ML estimates

With ML-r2SCAN+rVV10, we obtain for the Sn<sub>2</sub>MnBr<sub>6</sub> (001) surface [C2/m, #12] a specific surface energy of 0.13 J/m².
With ML-r2SCAN and HSE06, we obtain for Ba2Cu(AsS4)2 [C2/m] a total (electronic + ionic) dielectric constant of 8.4.
Calculations on Rh<sub>2</sub>Sn deposited on BP(110) with ML-r2SCAN meta-GGA yield a specific interfacial energy of 1.11 J/m².
With ML-r2SCAN meta-GGA, we obtain for YCrSi<sub>2</sub> [P4/mmm, #123] (remark: without LO-TO splitting) a highest phonon wavenumber at q = 0 (without LO–TO splitting) of 383 cm^-1.
Calculations on the Li<sub>3</sub>SbO<sub>4</sub> (100) surface [P2/c, #13] with ML-r2SCAN meta-GGA yield a VBM depth below vacuum of 6.03 eV.
With ML-r2SCAN+rVV10, we obtain for Ca<sub>3</sub>Zn<sub>3</sub>Ag<sub>3</sub>Au [Pca2<sub>1</sub>, #29] a B<sub>0</sub> of 61 GPa.
With ML-r2SCAN meta-GGA, we obtain for CuAlHfS<sub>4</sub> [Imma, #74] (remark: without LO-TO splitting) a highest phonon wavenumber at q = 0 (without LO–TO splitting) of 410 cm^-1.
With ML-r2SCAN meta-GGA, we obtain for RbBa2CdI7Cl2 [Fd-3] a clamped-ion dielectric permittivity ε(∞) of 4.03.
Calculations on Sc4NiCu [F-43m] with ML-r2SCAN meta-GGA (remark: without LO-TO splitting) yield a highest phonon wavenumber at q = 0 (without LO–TO splitting) of 271 cm^-1.
With ML-r2SCAN+rVV10, we obtain for K2Sn2Se3 [Pmmn] (temperature: 300) an isotropic average of the lattice thermal conductivity tensor at 300 K without isotopic disorder (phonon Boltzmann equation, r2SCAN meta-GGA) of 0.68 W/mK.
Calculations on PbFe<sub>3</sub>O(AsO<sub>4</sub>)<sub>3</sub> [P2<sub>1</sub>/m, #11] with ML-HSE06 hybrid DFT yield a predicted band gap of 3.26 eV.
Calculations on a TiAl3(112)/K2PtCl6(100) junction with ML-r2SCAN+rVV10 (remark: this method failed a lab check) yield a work of separation (WoS) of 0.45 J/m².
With ML-r2SCAN+U, we obtain for Ti<sub>2</sub>Co<sub>5</sub>BiO<sub>12</sub> [Pmmn, #59] a m<sub>e</sub>* of 2.42 m_0.
With ML-r2SCAN+rVV10, we obtain for a-ZnO-Ga<sub>2</sub>O<sub>3</sub>-Al<sub>2</sub>O<sub>3</sub>-SiO<sub>2</sub> (21 mol% Ga<sub>2</sub>O<sub>3</sub>, 18.9 mol% Al<sub>2</sub>O<sub>3</sub> and 18.2 mol% SiO<sub>2</sub>, balance ZnO) (remark: a learned potential made the glass) a mass per unit volume of 4.22 g cm⁻³.
With ML-r2SCAN with HSE06's shift, we obtain for amorphous Si55Mg34Pb11 oxide (remark: a learned potential made the glass; this method failed a lab check) a predicted optical gap E<sub>opt</sub> from Tauc extrapolation of 5.06 eV.
Calculations on a neutral indium vacancy in In<sub>5</sub>Sb<sub>3</sub>S<sub>3</sub> [Pmm2, #25] (μ_In at the In-rich limit) with ML-r2SCAN+rVV10 yield an energy of formation of 1.84 eV.
With ML-r2SCAN+rVV10, we obtain for C<sub>4</sub>H<sub>6</sub>N<sub>4</sub> [Cm, #8] a predicted band gap of 4.04 eV.
With ML-r2SCAN with hybrid band edges, we obtain for the amorphous Hf<sub>0.9</sub>Si<sub>0.1</sub>O<sub>2</sub>/1L WSe<sub>2</sub> insulator-semiconductor interface (remark: a learned potential made the glass; this method failed a lab check) an electron barrier height of 1.54 eV.
Calculations on Mg<sub>2</sub>ZnAl<sub>2</sub> [P-62m, #189] with ML-r2SCAN meta-GGA yield a shear modulus of elasticity of 28.2 GPa.
With an ML model of a dielectric-dependent hybrid+SOC, we obtain for the NaTa<sub>0.25</sub>Sb<sub>0.75</sub>O<sub>3</sub>/K<sub>0.5</sub>Ag<sub>0.5</sub>NbO<sub>3</sub> heterojunction grown on BaZrO<sub>3</sub>(001) (remark: this method failed a lab check) a conduction band offset of K<sub>0.5</sub>Ag<sub>0.5</sub>NbO<sub>3</sub> with respect to NaTa<sub>0.25</sub>Sb<sub>0.75</sub>O<sub>3</sub> of 0.14 eV.
With ML-r2SCAN with hybrid band edges, we obtain for the amorphous Sr<sub>0.8</sub>Ta<sub>0.2</sub>O<sub>1.11</sub>N<sub>0.12</sub>/4H-SiC insulator-semiconductor interface (remark: a learned potential made the glass; this method failed a lab check) an electron barrier height of -0.43 eV.
With ML-r2SCAN meta-GGA, we obtain for a-Si<sub>0.72</sub>Al<sub>0.28</sub>O<sub>1.33</sub>N<sub>0.35</sub> (remark: a learned potential made the glass) a static dielectric constant of 5.79.
With ML-r2SCAN+rVV10 with HSE06 band edges, we obtain for a cubic LiBr(100)/tetragonal PbClF(001) junction a valence band offset of LiBr with respect to PbClF of 0.93 eV.
With ML-r2SCAN with HSE06 band edges, we obtain for an oxygen vacancy in Ca<sub>3</sub>TeO<sub>6</sub> [R-3, #148] (in the growth regime where the defect forms most readily) (remark: further charges may be stable) a formation energy with the Fermi level at midgap of 1.84 eV.
With ML-HSE06 hybrid DFT, we obtain for sulfur incorporated on the fluorine sublattice in KTl<sub>2</sub>Rh<sub>3</sub>F<sub>12</sub> [R-3m, #166] (remark: further charges may be stable) a transition level ε(0/-) measured from the VBM of 2.04 eV.
Calculations on the GdZr<sub>2</sub>Si<sub>2</sub> (001) surface [I4/mmm, #139] with ML-r2SCAN meta-GGA yield an electron work function of 2.78 eV.
With ML-r2SCAN meta-GGA, we obtain for the Sr<sub>6</sub>Mn<sub>2</sub>RuO<sub>12</sub> (100) surface [C2/m, #12] an electron work function of 2.46 eV.
Calculations on an antifluorite Mg<sub>2</sub>Si(111)/cubic Si(110) junction with ML-r2SCAN+rVV10 with HSE06 band edges yield a valence band offset of Mg<sub>2</sub>Si with respect to Si of 0.11 eV.
With ML-r2SCAN meta-GGA, we obtain for La<sub>2</sub>AlRhO<sub>6</sub> [P2<sub>1</sub>/c, #14] (remark: without LO-TO splitting) a highest phonon wavenumber at q = 0 (without LO–TO splitting) of 711 cm^-1.
Calculations on the Li<sub>6</sub>Ta<sub>2</sub>O<sub>7</sub> (001) surface [P-1, #2] with an ML model of the study of adsorption in HSE06+D4 (starting from r2SCAN's structures) yield a HSE06-D4 adsorption energy of OH of -1.16 eV.
With ML-r2SCAN meta-GGA, we obtain for Pb<sub>2</sub>O(GeO<sub>3</sub>) [P2<sub>1</sub>2<sub>1</sub>2<sub>1</sub>, #19] a clamped-ion dielectric permittivity ε(∞) of 4.42.
With ML-r2SCAN+rVV10, we obtain for the (01-13) surface of Rb3YSb2 [P-3m1] a specific surface energy of 0.34 J/m².